Compound; Symmetry; System; Functional; Remark; Result
dinickel silicide (001) [Pnma]/ruthenium disulfide (100) [Pa-3] Schottky contact; -; -; ML-r²SCAN+rVV10 with HSE06 band edges; this method failed a lab check; Schottky barrier to the conduction band 0.2 eV
La2ZrCN2; Fm-3m; -; ML-r²SCAN, quasi-harmonic to first order; -; r²SCAN orientation-averaged coefficient of linear thermal expansion at room temperature 11 ppm/°C
Ca3Te2SeS8O4; P-1; -; ML-r²SCAN+rVV10; without LO-TO splitting; ω_max(Γ) 779 1/cm
Zr4SiN2; Cmcm; neutral nitrogen-site vacancy (V_{N}), nitrogen-rich environment; ML-DFT-r2SCAN; -; formation energy 3.9 eV
amorphous Hf39Al35Co26 oxide; -; -; ML-r²SCAN+rVV10; a learned potential made the glass; elastic modulus 142 GPa
Ba2Sr4Er2Ga4O15; Pm; -; ML-DFT-r2SCAN; -; isotopically pure average lattice thermal conductivity at room temperature (r2SCAN, BTE) 1.7 W/m-K
crystalline Hf3WC4/a-SiO2 interface; -; -; ML-DFT-r2SCAN; "a learned potential made the glass; this method failed a lab check"; effective workfunction Φ_eff 3.8 eV
GdPt5Sb; R-3; (11-20) face; ML-DFT-r2SCAN; -; surface energy 1.4 J/m²